Nb8Co (Fmmm) by ML-r²SCAN -> plasma frequency 4.75 eV
Li8Ti12B32Br (R-3m) by ML-GGA-PBEsol -> resistivity at 300 K 17.1 μΩ cm
Ta8In3Sn9HPb3W8 (P-6m2) by ML-r²SCAN -> bulk modulus 89 GPa
Nb3Se2 (I4/mmm), (109) surface by ML-r2SCAN+rVV10 -> work function 4.10 eV
AuLa on amorphous ZrO2 by ML-r²SCAN (remark: a learned potential made the glass) -> unrelaxed work of separation 3.18 J/m²
LaY3Se6 (P21/m), Br substituting for Se, in the growth that favours it most by ML-r2SCAN+rVV10 with HSE06 band edges (remark: further charges may be stable) -> formation energy with Fermi level in mid gap -0.80 eV
K2HgAcF8 (P-1) by ML-HSE -> electronic permittivity 2.34
rhombohedral Ge4As2Te7(0001) on a cubic BaSnO3(100) substrate by ML-r2SCAN+rVV10 with HSE06 band edges -> valence offset (film less substrate) 1.80 eV
Mo in Ru at 800 K by ML-r²SCAN -> free energy of segregation to grain boundaries -0.15 eV
Ca5Pb2As (201) (Pbam) by ML-r2SCAN+rVV10 -> surface energy 0.76 J/m2
Ac2FeAlO6 (P4/nbm) by ML-r²SCAN -> estimated band gap 1.70 eV
MnCoGe (P63/mmc) by ML-r²SCAN -> plasma frequency 4.55 eV
Cs2PtSe2 (Immm) by ML-r2SCAN+rVV10 (remark: without LO-TO splitting) -> highest zone-center phonon 217 cm-1
A15 Nb3Au(110)/cubic SrO(100) stack by ML-r2SCAN+rVV10 with HSE06 band edges (remark: this method failed a lab check) -> electron barrier 0.65 eV
Co21Sn2B6 (Fm-3m) by ML-r²SCAN (remark: without LO-TO splitting) -> highest zone-center phonon 568 cm-1
monolayer WSi2N4 on Fe(110) by ML-r2SCAN+rVV10 -> unrelaxed work of separation 0.44 J/m²
V2NiSe4 homobilayer by ML-r2SCAN+rVV10 (remark: this method failed a lab check) -> work of separation 0.375 J/m²
SrAg2BS4 (110) (I-42m) by ML-r²SCAN -> surface energy 0.39 J/m2
TlSiAsO6 (P312) by ML-HSE -> electronic permittivity 4.04
SrMg6In6 (051) (Immm) by ML-r²SCAN -> surface energy 0.65 J/m2
Ti4C5 (Ibam) by ML-GGA-PBEsol -> resistivity at 300 K 26.1 μΩ cm
P2/c ScNbO4(11-1) on Cmcm ZrSi2(021) by ML-r2SCAN+rVV10 (remark: this method failed a lab check) -> work of separation 1.22 J/m²
InTi4N5 (105) (Immm) by ML-r²SCAN -> work function 3.11 eV
Zr2GaBi3 (112) (P-4m2) by ML-r2SCAN+rVV10 -> surface energy 1.10 J/m2